Rough figures, taken from calculations and perturbed at random.

If you need the transition level above valence band (+4/+2) for an oxygen divacancy (V_{O}–V_{O}) in α-Al2O3 (R-3c), approximate DFT (r2SCAN) gives 1.69 eV.
Based on approximate hybrid DFT (HSE06), the transition level above valence band (+2/+1) for yttrium substituting for germanium in α-quartz GeO2 (remark: Y_Ge can rearrange into a lower defect; the host may rearrange around Y_Ge(+1); the host may rearrange around Y_Ge(+2); a lower state of Y_Ge(+2) may be missing) is estimated at 0.69 eV.
[approximate hybrid DFT (HSE06)] The transition level above valence band (-2/-3) for the aluminum-magnesium pair (Al_{Si}–Mg_{Si}) in β-Si3N4 (P63/m) is 2.40 eV.
Approximate hybrid DFT (HSE06) transition level above valence band (-1/-2) for Al on Si's site next to Ga on Si's site in diamond cubic Si (Fd-3m): 1.1 eV.
For Zr on Hf's site next to interstitial Li in monoclinic HfO2 (P21/c) (remark: some electrons of Zr_Hf–Li_i(0) may be the host's own; some electrons of Zr_Hf–Li_i(-1) may be the host's own), the transition level above valence band (0/-1) expected from approximate DFT (r2SCAN) is 4.24 eV.
Density functional theory with approximate hybrid DFT (HSE06) puts the transition level above valence band (+1/0) for the sulfur-sulfur pair (S_{N}–S_{N}) in wurtzite AlN (P63mc) at about 5.1 eV.
The short answer is that the approximate hybrid DFT (HSE06) transition level above valence band (+2/-2) for the carbon-germanium pair (C_{O}–Ge_{Zr}) in monoclinic ZrO2 (P21/c) is 2.94 eV.
For the transition level above valence band (+1/-1) for the magnesium-hydrogen pair (Mg_{Ti}–H_{i}) in anatase (TiO2) (remark: the host may rearrange around Mg_Ti–H_i(+1)), the approximate DFT (r2SCAN) value is about -0.3 eV.
For B on C's site next to a vacancy of C in C (Fd-3m), we find the approximate DFT (r2SCAN) transition level above valence band (0/-1) to be 0.9 eV.
Note on Ge on C's site next to interstitial H in C (Fd-3m) (remark: Ge_C–H_i(0) is lower with its parts further apart): transition level above valence band (+1/0) with approximate DFT (r2SCAN) is 1.48 eV.
Checked the approximate hybrid DFT (HSE06) transition level above valence band (0/-1) for O on Se's site next to Re on W's site in 2H-WSe2 (P63/mmc) and got about 1.74 eV.
Within approximate DFT (r2SCAN), the transition level above valence band (+1/0) for gallium substituting for silicon in α-quartz SiO2 comes to about 0.1 eV.
Method: approximate hybrid DFT (HSE06); property: transition level above valence band (0/-2); structure: interstitial O next to interstitial O in monoclinic HfO2 (P21/c) (remark: O_i–O_i(0) is lower with its parts further apart); value: about 2.44 eV.
Result for the nitrogen-hydrogen pair (N_{B}–H_{i}) in hexagonal BN, approximate PBE0 level, transition level above valence band (+1/0): about 2.8 eV.
Entry for yttrium substituting for hafnium in HfO2 (Pca21): approximate DFT (r2SCAN) transition level above valence band (0/-1) = about 0.2 eV.
For a system consisting of the aluminum-boron pair (Al_{Si}–B_{Si}) in alpha-quartz SiO2 (P3221) (remark: the host may rearrange around Al_Si–B_Si(+1); the host may rearrange around Al_Si–B_Si(0)), the approximate PBE0 transition level above valence band (+1/0) is 0.88 eV.
The short answer is that the approximate hybrid DFT (HSE06) transition level above valence band (0/-1) for the germanium-indium pair (Ge_{Si}–In_{Si}) in c-Si (remark: Ge_Si–In_Si(0) may not be converged) is about 0.57 eV.
The value we adopt for the approximate DFT (r2SCAN) transition level above valence band (+1/0) of nitrogen substituting for oxygen in α-quartz GeO2 is about 0.86 eV.
